Estimates, from a fitted model

# ML-estimated relative permittivity; ML-estimated bandgap [electron-volts]; ML-estimated bulk modulus [GPa]
KRbO is 10 2.70 30
Sm0.69Y0.31CrN3 is 26 1.13 170
NaMnBO3 is 10 3.99 90
Sr2Ca3Ta4O15 is 35 4.28 120
La1.19Gd0.81O3 is 26 5.47 130
SrNbBrO2 is 12 1.36 70
In1.84Sn0.16O3.01 is 14 3.71 170
MnTeMoO6 is 14 2.91 60
Cu2H2PbO4 is 13 2.10 48
In2FeCoO6 is 18 1.67 190
Ti3Fe2As2O6 is 29 0.36 120
Hf0.25Zr0.25Ti0.25Si0.1875Sn0.0625O2 is 21 3.87 190
Tl0.01Fe0.99F2 is 7.1 5.84 100
AgErTe1.85Se0.15 is 17 1.17 48
CaGe2(BO4)2 is 8.0 5.56 100
SrMn3SiC3O12 is 10 4.87 100
KEuHg2P2H3O7 is 9 2.58 42
Sr2GdNbO6 is 32 3.98 140
Ga0.4Al0.6Br3 is 4.5 4.66 9
Sr4NaV3O12 is 12 3.37 71
Y2MnCoS6 is 17 0.99 68
Rb2Li2GeO4 is 8 5.18 48
CaNaBO3 is 10 6.05 77
SrLa2TiO6 [P2_1/c] is 36 3.62 120
Eu2MnNiO6 is 19 1.46 170
InCl3 (indium trichloride) is 6.4 5.10 13
Cu2Ag2S3O12 [Pbcn] is 8 2.28 48
O3PrPtRb is 12 1.66 90
Ni3WSe6 is 16 0.63 51
LiAsC2H6S2O4 [P2_1/c] is 5.3 3.85 15
Rb3ClO5 [Cmcm] is 6.4 5.88 23
PbZr0.83Ti0.17O3 is 110 3.70 110